Crystal  Space group  Theory  Predicted energy band gap [eV]
KTiTe2  I-4m2  ML-HSE06 hybrid DFT  1.41
Y3NaS2  Immm  ML-HSE06 hybrid DFT  0.00
Co18Mo2TeO36  P-3  ML-HSE06 hybrid DFT  2.74
RbLi2Br3  Cmcm  ML-GW (G0W0@HSE06)  7.66
NaLi2NO4  P-1  ML-HSE06 hybrid DFT  5.51
Cs4InBiBr10  P6_3  ML-HSE06 hybrid DFT  3.67
Mg5TiO4(BO3)2  Pmc21  ML-HSE06 hybrid DFT  3.69
YPtBi2  P2/m  ML-HSE06 hybrid DFT  0.00
Mg2Be4GaP5  C2  ML-HSE06 hybrid DFT  1.75
Pb4GeS5  I4  ML-HSE06 hybrid DFT  1.09
Pt3CTe  P-3m1  ML-HSE06 hybrid DFT  0.00
Na2LiSn3P3  P31m  ML-HSE06 hybrid DFT  1.17